Estimates, from a fitted model

# ML-estimated Poisson's ratio; ML-estimated volume per atom [Å³/atom]; ML-estimated characteristic Debye temperature [K]; ML-estimated highest Raman-active frequency [cm⁻¹]; ML-estimated room-temperature thermal conductivity [W/(m K)]
LiFe(BrO3)4: 0.27 14.2 280 899 1.9
Ru2.52Ni0.48P: 0.33 12.8 360 437 9
Mo0.38Pt1.62: 0.34 15.0 290 186 22
AlSiSn6O4: 0.28 21 250 684 5.3
RhSi2: 0.37 14.7 390 346 42
Fe4Ge3B14: 0.23 8.4 710 853 23
Nb2P3: 0.24 16.0 540 443 12
B4H6SN3: 0.28 10.6 340 3223 4.9
Li0.75Cs0.25Cl: 0.27 24 250 293 1.0
SiPd3: 0.35 14.0 320 334 10
BP0.4As0.6: 0.14 12.8 740 794 270
Sr2NaCuN2: 0.28 19.4 300 673 2.0
TiO0.9306Ge0.0094: 0.27 10.6 630 555 6.5
SrSb2P2O11: 0.26 13.2 420 1139 2.9
Mo4AuC4: 0.29 11.6 490 838 19
TbLa2NbO7: 0.27 14.4 420 824 0.9